Estimated by a model fitted to DFT

| crystal | theory | remark | W_sep [J m⁻²] |
|---|---|---|---|
| monoclinic Cu6Sn5(001) deposited on cubic CaS(100) | ML-r2SCAN+rVV10 | this method failed a lab check: work of separation | 0.66 |
| tetragonal NbPd3(001) deposited on cubic YN(100) | ML-r2SCAN+rVV10 | this method failed a lab check: work of separation | 2.17 |
| tetragonal Mo5Si3(100) deposited on cubic NdSe(100) | ML-r2SCAN+rVV10 | - | 2.3 |
| orthorhombic ZrGe2(010) deposited on tetragonal LaOCl(001) | ML-r2SCAN+rVV10 | this method failed a lab check: work of separation | 0.3 |